Crystal	Symmetry	System	Method	Remark	Result
Zr3Cd4Co2Rh4	P63/mmc	(0001) surface	ML-r²SCAN	-	surface energy 1.22 J m⁻²
bilayer PtS	-	-	ML-r2SCAN+rVV10	this method failed a lab check	work of separation W_sep 0.544 J m⁻²
In0.125Al0.8125Ga0.0625As0.125P0.875/InAs on GaAs(110)	-	-	ML-HSE06+SOC	this method failed a lab check	VBM of In0.125Al0.8125Ga0.0625As0.125P0.875 relative to InAs -1.15 eV
In2TiHfSb2O12	P-31c	-	ML-r²SCAN	-	hole eff. mass 4.4 mₑ
Li3Y3B4S12	P6_3mc	-	ML-HSE06	-	optical permittivity ε_opt 4.42
Tl (0001) on top of ZrSiO4 (101) (zircon type)	-	-	ML-r2SCAN+rVV10 with HSE06 band edges	-	ΦBn 2.65 eV
(011)-oriented HfGa2O5 surface	Cmcm	from the bulk band edges	ML-HSE06	-	VBM depth below vacuum 8.04 eV
titanium	P6_3/mmc	Si at infinite dilution	ML-r²SCAN	-	solution energy relative to the elemental solute -1.37 eV
amorphous Si69Zr31 oxynitride with 58% N	-	-	ML-r²SCAN	a learned potential made the glass	ε(0) 12.3
Al7ScMg4Ge4O24	P1	missing Ge atom (V_Ge), under the most favorable growth conditions for the defect	ML-r2SCAN with HSE06 band edges	further charges may be stable	formation energy ΔEf with the Fermi level at the center of the bandgap 5.76 eV
amorphous As28Ge11Al40S21	-	-	ML-r²SCAN	a learned potential made the glass	ε(0) 13.1
CdMg2Te2S	Cmc2_1	Y dopant on a Cd site (Y_Cd)	ML-HSE06	further charges may be stable	(+/0) thermodynamic transition level above the valence band edge 2.63 eV
(010)-oriented Ga3InN4 surface	Pmn2_1	-	ML-r2SCAN+rVV10	-	VBM depth below vacuum 5.66 eV
C3H8BrNPd	P2_1/c	N antisite on the Br site (N_Br)	ML-HSE06	further charges may be stable	(+/0) thermodynamic transition level above the valence band edge 0.50 eV
RuTa2C6	R-3m	-	ML-HSE06	-	formation energy per atom 0.06 eV atom⁻¹
Ag6Y5La	P-1	-	ML-r²SCAN	-	unscreened plasma frequency 3.34 eV
NbY on amorphous HfO2	-	-	ML-r²SCAN	a learned potential made the glass; this method failed a lab check	metal gate effective work function 3.30 eV
MgAg2GeSe4	I-4	Si dopant on a Se site (Si_Se)	an ML model of the study of a defect (r2SCAN+rVV10, against HSE06's band edges)	further charges may be stable	defect formation energy at mid-gap under the most favorable growth conditions 3.39 eV
Pa3Ce3LiS8	R-3m	-	ML-LDA	-	modulus of rigidity (G) 38.7 GPa
AlP0.25As0.75/Al0.8125In0.1875P heterojunction on a (001) GaAs substrate	-	-	ML-HSE06+SOC	this method failed a lab check	CBM of In0.1875Al0.8125P relative to AlAs0.75P0.25 -0.14 eV
ZrSe2 monolayer supported on Ti (10-10)	-	-	ML-r2SCAN+rVV10 with HSE06 band edges	this method failed a lab check	ΦBn 0.48 eV
fluorite CaF2 (110)/monoclinic AlNbO4 (110)	-	-	ML-r2SCAN+rVV10 with HSE06 band edges	-	VBM of CaF2 relative to AlNbO4 -2.37 eV
Mg3K12SiP43	P2/m	-	ML-r²SCAN	-	ion-clamped dielectric constant (r²SCAN) 5.02
Cd0.625Zn0.375Se/Ga0.1875Al0.8125As heterojunction on a (001) InP substrate	-	-	ML-HSE06+SOC	this method failed a lab check	CBM of Al0.8125Ga0.1875As relative to Zn0.375Cd0.625Se 0.66 eV